Learned estimates of DFT results for materials that may not exist

When ZnBeSi2As4 (I-4) is calculated with ML-r2SCAN, the Young's modulus is 136 GPa.

We ran ML-r2SCAN on AgMg2Ca6 (P4/nmm) and found that its Young's modulus is 28.7 GPa.